Machine-learning estimates for materials that may not exist:

When a neutral Se vacancy in Mg2CaZn2Se5 in Imm2 (Se-rich) is calculated with ML-r2SCAN+rVV10, the E_form is 3.7 eV.